Calculated results with some random noise added

* HfO2 in Pca21, N on O's site next to interstitial H: approximate DFT-HSE06 transition level above valence band (0/-2) 4.81 eV
* diamond cubic Si in Fd-3m, Au on Si's site next to Bi on Si's site: approximate DFT-HSE06 transition level above valence band (+1/0) 0.69 eV
* ordered Hf₀.₅Zr₀.₅O₂ in Pc, complex of a F-for-O substitution and a La-for-Hf substitution, ordered alloy phase: approximate DFT-HSE06 transition level above valence band (-1/-2) 5.82 eV
* 4H-silicon carbide, complex of a B-for-C substitution and F at an interstitial site: approximate DFT-HSE06 (remark: B_C–F_i(+4) may not be converged) transition level above valence band (+4/+2) 0.46 eV
* sapphire (aluminium oxide), complex of a Cl-for-O substitution and an Y-for-Al substitution: approximate DFT-HSE06 (remark: the host may rearrange around Cl_O–Y_Al(-1)) transition level above valence band (+1/-1) 7.64 eV
* gallium(III) nitride (GaN), complex of a C-for-Ga substitution and the N vacancy: approximate DFT-HSE06 (remark: C_Ga–v_N can rearrange into a lower defect) transition level above valence band (+2/+1) 2.15 eV
* monoclinic zirconium oxide in P2₁/c, complex of a F-for-O substitution and a Si-for-Zr substitution: approximate DFT-HSE06 transition level above valence band (+1/-1) 4.48 eV
* wurtzite AlN in P63mc, S on N's site next to interstitial N: approximate DFT-HSE06 (remark: S_N–N_i(+4) has rearranged away from the named sites; S_N–N_i(+4) may not be converged; the host may rearrange around S_N–N_i(+2)) transition level above valence band (+4/+2) 0.45 eV
* BN in F-43m, C on N's site next to C on N's site: approximate DFT-HSE06 transition level above valence band (-1/-2) 2.69 eV